A machine-learned model estimated all of the following values to approximate the stated functional; they are not calculations or measurements. Some random noise has been added.

Applied to CaF2(111) (fluorite structure) coated with Ta(110), with 1.4e15 S atoms per square centimetre at the boundary (remark: not checked against measurements), surrogate r2SCAN gives the work of separation (relaxed, with the impurity staying on whichever surface gives the lower energy) as 0.2 J/m2.
The short answer is that the surrogate r2SCAN+rVV10 relaxed film-substrate work of separation for the NiAl(110)/Al-ended Ti2AlC(0001) (211 MAX structure) stack with 7.9e14 atoms/cm² of N between the layers (remark: this method has passed no lab check, and failed one on pairs that react) is about 2.1 J/m².
This section concerns a film of Sn(100) on lithium niobate-type LiTaO3(10-10) with H impurities at 4.3e14 cm⁻² at the interface (remark: this method failed a lab check: a work of adhesion's change between two substrates), whose relaxed work of separation in surrogate r2SCAN+rVV10 is about 0.40 J/m².
In this work, the segregation energy (best interface site versus semiconductor bulk, negative values favour pile-up) for a single Bi atom replacing Si where Mo3Ge meets Si(001) (remark: an idealized interface) at the surrogate r2SCAN level is -1.4 eV.
If you need the complex binding energy (sum of the two neutral formation energies minus that of the neutral pair) for the first-neighbour pair formed by Y on the Zn sublattice and one Cl atom in an interstitial position in ZnTe (F-43m), surrogate HSE06 gives about 2.6 eV.
In the case of a single Mn interstitial held at a dopant-vacancy complex of composition SnV in Si (Fd-3m), the trap binding energy (last interstitial only, all species neutral, positive if trapped) from surrogate HSE06 is 2.5 eV.
The short answer is that the surrogate HSE06 incremental binding energy (separate cluster and interstitial minus the combined complex, all neutral) for Fe at an interstitial site held at a monovacancy with three Sb substituted in its first shell in Si is 2.2 eV.
